These calculated values have been blurred a little, so none is exact

Compound	Space group	Case	Method	Remark	Result
monoclinic HfO₂	-	magnesium substitutional on hafnium paired with an interstitial hydrogen atom	approximate hybrid DFT (HSE06)	the host may rearrange around Mg_Hf–H_i(+1)	transition level above valence band (+1/-1) 0.98 eV
alpha-Al2O3	R-3c	Zn on Al's site next to Zn on Al's site	approximate hybrid DFT (HSE06)	-	binding energy (positive if they attract) (Zn_Al(0) + Zn_Al(0) → Zn_Al–Zn_Al(0)) -0.34 eV
Si	Fd-3m	Sn migration by the interstitial mechanism, diamond-cubic, charge +2	approximate DFT (r2SCAN)	-	migration barrier (in all three dimensions) 1.78 eV
hexagonal GaN	-	oxygen substitutional on nitrogen paired with a vacancy on the nitrogen sublattice	approximate hybrid DFT (HSE06)	-	transition level above valence band (+4/+2) 0.17 eV
monoclinic O₂Zr	-	germanium substitutional on zirconium paired with a titanium substitutional on zirconium	approximate hybrid DFT (HSE06)	-	binding energy (positive if they attract) (Ge_Zr(0) + Ti_Zr(0) → Ge_Zr–Ti_Zr(0)) 0.11 eV
In2O3	Ia-3	Ga migration by the vacancy mechanism, bixbyite, on In's site, paired with a vacancy of In, charge -3	approximate DFT (r2SCAN)	-	migration barrier (in all three dimensions) 2.1 eV
α-quartz O₂Si	P3₂21, trigonal	aluminum substitutional on silicon paired with a vacancy on the oxygen sublattice	approximate hybrid DFT (HSE06)	-	binding energy (positive if they attract) (Fermi level at the valence band's top) 1.24 eV
Ga₂O₃	C2/m, monoclinic	vacancy-mediated nitrogen diffusion on the oxygen sublattice, β-phase, q=-1	approximate DFT (r2SCAN)	-	migration barrier (along [0 1 0]) 3.97 eV
zircon-type HfO₄Si	-	aluminum substitutional on silicon paired with a nitrogen substitutional on oxygen	approximate hybrid DFT (HSE06)	the host may rearrange around Al_Si–N_O(+2)	transition level above valence band (+2/-1) 2.11 eV
4H-SiC	P63mc	vacancy of Si next to interstitial H	approximate hybrid DFT (HSE06)	v_Si–H_i can rearrange into a lower defect; v_Si can rearrange into a lower defect	binding energy (positive if they attract) (v_Si(-2) + H_i(-1) → v_Si–H_i(-3)) 3.78 eV
wurtzite AlN	P6₃mc, hexagonal	boron substitutional on aluminum paired with interstitial nitrogen	approximate hybrid DFT (HSE06)	-	binding energy (positive if they attract) (B_Al(0) + N_i(+1) → B_Al–N_i(+1)) 1.11 eV
GaInO₄Zn	P2/m, monoclinic	tungsten substitutional on indium paired with an interstitial fluorine atom, modeled as an ordered alloy	approximate hybrid DFT (HSE06)	F_i can rearrange into a lower defect	binding energy (positive if they attract) (W_In(+2) + F_i(-1) → W_In–F_i(+1)) 0.83 eV